# A fitted model's guesses for materials that may not exist (not calculations)

Sr₃NdBiSe₆ (Cmcm, #63) by ML-r2SCAN -> CBM effective mass 0.57 m0